Calculated results with some random noise added

1. LiTaO3 [R3c], Mo migration by the interstitial mechanism, rhombohedral, charge +2, unpaired electrons: 2: approximate DFT-HSE06 migration barrier (in all three dimensions) 2.51 eV
2. La2O3 [P-3m1], Al migration by the vacancy mechanism, hexagonal, on La's site, paired with a vacancy of La, charge -3: approximate DFT-HSE06 (remark: The lowest form's or the saddle's largest moves, in the smaller cell and then in HSE06, add up to over 0.8 Å, so HSE06's value is less sure) migration barrier (within the (0 0 1) plane) 1.63 eV
3. zircon-type hafnium silicate, diffusion of interstitial Ta, charge state +5: approximate DFT-r2SCAN migration barrier (along [0 0 1]) 1.08 eV
4. Si [Fd-3m], Ti migration by the interstitial mechanism, diamond-cubic, charge 0, unpaired electrons: 2: approximate DFT-r2SCAN migration barrier (in all three dimensions) 2.16 eV
5. Pt (platinum), diffusion of interstitial F: approximate DFT-r2SCAN migration barrier (in all three dimensions) 1.03 eV
6. Nb (niobium), diffusion of interstitial N: approximate DFT-r2SCAN migration barrier (in all three dimensions) 1.68 eV
7. rutile germanium dioxide, O-vacancy-assisted migration of O-site S, charge state +2: approximate DFT-HSE06 migration barrier (within the (0 0 1) plane) 2.45 eV
8. monoclinic hafnium oxide, Hf-vacancy-assisted migration of Hf-site Nb, charge state -3: approximate DFT-HSE06 migration barrier (along [0 0 1]) 3.25 eV
9. zinc-blende boron nitride, diffusion of interstitial Ca, charge state +2: approximate DFT-r2SCAN (remark: In r2SCAN a form with the displaced host atom further from the guest, or the host further rearranged, lies up to 0.3 eV below the lowest compact form) migration barrier (in all three dimensions) 1.94 eV
10. fluorite-type calcium fluoride, diffusion of interstitial N, charge state -1, unpaired electrons: 2: approximate DFT-HSE06 migration barrier (in all three dimensions) 0.08 eV
11. InGaZnO4 [P2/m], Sb migration by the interstitial mechanism, ordered crystalline, charge +3: approximate DFT-r2SCAN (remark: In r2SCAN a form with the displaced host atom further from the guest, or the host further rearranged, lies up to 0.3 eV below the lowest compact form) migration barrier (along [0 1 0]) 1.35 eV
12. ZnSe (zinc selenide), diffusion of interstitial Mo, charge state +3, unpaired electrons: 3: approximate DFT-r2SCAN migration barrier (in all three dimensions) 1.3 eV